Q: What does ML-r2SCAN meta-GGA give for PdZrMg (P$\bar{6}$2m)?
A: The resistivity times mean free path along worst axis is 23.8 ×10⁻¹⁶ Ω m².

Task: estimate the ML-r2SCAN meta-GGA result for CaIr2P (Pnma).
Answer: resistivity times mean free path along worst axis 44.7 ×10⁻¹⁶ Ω m²

Task: estimate the ML-r2SCAN meta-GGA result for Nd2Co4ZnAl3 (P-4m2).
Answer: resistivity times mean free path along worst axis 40.0 ×10⁻¹⁶ Ω m²

Task: estimate the ML-r2SCAN meta-GGA result for Sn$_2$Al$_2$Sr$_3$ (Immm).
Answer: resistivity times mean free path along worst axis 290 ×10⁻¹⁶ Ω m²